Properties predicted by machine learning for real and hypothetical materials:

We ran an ML model of the study of adsorption in HSE06 (starting from r2SCAN's structures) on the (100) surface of cubic V3TiP4 in Pm-3m and found that its sulfur adsorption energy calculated with the HSE06 hybrid functional is -0.8 eV. When Cs4AlGa3S8 in P-4m2 is calculated with ML-r2SCAN+rVV10, the valence-band hole effective mass is 2.4 m0. When F incorporated on the O sublattice in orthorhombic Sn7GeO16 in Immm is calculated with an ML model of the study of a defect (r2SCAN, against HSE06's band edges) (remark: further charges may be stable), the defect formation energy at mid-gap under the most favorable growth conditions is -1.1 eV. We ran ML-HSE06 + SOC on the interface of AlAsP (12.5% P) with GaAs0.3125P0.4375Sb0.25 on a (110) GaAs substrate (remark: this method failed a lab check) and found that its conduction band step from AlAs0.875P0.125 to GaAs0.3125P0.4375Sb0.25 is 0.2 eV. When monoclinic Pd3ZnSi2 in P2_1/m is calculated with ML-r2SCAN, the incompressibility is 153 GPa. When glassy silicon yttrium titanium oxynitride (Y/(Si+Y+Ti) = 0.29, Ti/(Si+Y+Ti) = 0.17, N/(N+O) = 0.17) is calculated with an ML model of a learned potential, the volumetric mass density is 3.6 g cm⁻³. When Mg2Al2Te3S in C2 is calculated with ML-HSEsol, the ΔEf is -0.8 eV/atom. When a Nb0.7Al0.3O2.2/indium phosphide gate stack is calculated with ML-r2SCAN with hybrid band edges (remark: a learned potential made the glass; this method failed a lab check), the conduction band offset (Nb0.7Al0.3O2.2 relative to InP) is 1.6 eV. We ran ML-HSE06 + SOC on the interface of InGaAs (37.5% In) with In0.25Al0.375Ga0.375P on a (001) InP substrate (remark: this method failed a lab check) and found that its conduction band step from In0.375Ga0.625As to In0.25Al0.375Ga0.375P is 0.5 eV. We ran ML-r2SCAN+rVV10 with HSE06 band edges on the interface between palladium (001) and valentinite-structured antimony trioxide (100) and found that its Ec − EF at the interface is 1.6 eV. When monoclinic Zr3GeSnC2 in P2/m is calculated with ML-r2SCAN, the incompressibility is 134 GPa. We ran ML-HSE06 on monoclinic Mg8FeGa8Ho7O32 in C2 (remark: 4f levels left out) and found that its estimated Eg is 4.1 eV. When LaCeN2 in Cmcm is calculated with ML-r2SCAN, the ΔEf is -1.6 eV/atom. When vanadium incorporated on the Zr sublattice in rhombohedral BaZrO3 in R-3c is calculated with ML-r2SCAN with HSE06 band edges (remark: further charges may be stable), the trap level Et − Ev (1+/0) is 2.3 eV. When Im-3m Fe(110) on R-3m SrZrN2(10-14) is calculated with ML-r2SCAN+rVV10 with HSE06 band edges (remark: this method failed a lab check), the Ec − EF at the interface is -0.2 eV. When Fr2Cs2Cd3F10 in P21/c is calculated with ML-HSE06, the high-frequency relative permittivity is 2.4. We ran ML-r2SCAN+rVV10 with HSE06 band edges on the hexagonal palladium monotelluride (0001)/rhombohedral RbPrSe2 (0001) interface (remark: this method failed a lab check; 4f levels left out) and found that its Ec − EF at the interface is 2.5 eV. We ran ML-r2SCAN on rhombohedral SmTi5N5O4 in R3c and found that its electronic dielectric permittivity εel (r2SCAN meta-GGA) is 9. When hexagonal Sc2GeRu3 in P6_3/mmc is calculated with ML-r2SCAN, the estimated Eg is 0.0 eV. When Nb(110) on Nb-ended NbB2(0001) (aluminium diboride structure) is calculated with ML-r2SCAN+rVV10 (remark: this method failed a lab check), the ideal work of separation is 5.2 J m-2. When PdZrO4 in I-4m2 is calculated with ML-r2SCANh, the estimated Eg is 1.5 eV. We ran ML-r2SCAN with HSE06's shift on glassy Ti0.44Hf0.32Ta0.24O2.12 (remark: a learned potential made the glass; this method failed a lab check) and found that its estimated Tauc gap energy ET is 4.3 eV. We ran ML-r2SCAN on monoclinic K4BaTlPtO5 in C2/c and found that its modulus of rigidity (G) is 19 GPa. When melt-quenched amorphous Fe0.58Co0.23B0.11P0.08 is calculated with ML-r2SCAN (remark: a learned potential made the glass), the formation energy is 0.0 eV/atom. We ran ML-r2SCAN+U on orthorhombic SrCaLa2Mn2Sn2S12 in Pca2_1 and found that its valence-band hole effective mass is 3 m0. We ran ML-r2SCAN+U on the (13-1) surface of Ca2Ni3Se8 in C2/m (from the bulk band edges) and found that its ionization energy is 5.3 eV. We ran ML-HSE06 on vanadium incorporated on the Al sublattice in monoclinic Ag2Al2SeS3 in C2 (remark: further charges may be stable) and found that its trap level Et − Ev (0/1-) is 2.3 eV. We ran ML-r2SCAN+rVV10 on amorphous Sn61Si15Ga13In11 oxide (remark: a learned potential made the glass) and found that its Young's modulus E is 114 GPa. We ran ML-r2SCAN on triclinic Tb6Mg2Sc8Pt8Au in P1 and found that its modulus of rigidity (G) is 25 GPa. We ran ML-r2SCAN+rVV10 on Y3Fe2Co4 in P-1 and found that its incompressibility is 107 GPa. When tetragonal Ba4Sb2O (001)/rhombohedral neodymium aluminate (01-12) is calculated with ML-r2SCAN+rVV10 with HSE06 band edges (remark: 4f levels left out), the valence band step from NdAlO3 to Ba4Sb2O is 3.1 eV. When VZn3 deposited on β-Ga2O3 (100) is calculated with ML-r2SCAN with HSE06 band edges (remark: this method failed a lab check), the Ec − EF at the interface is 0.5 eV.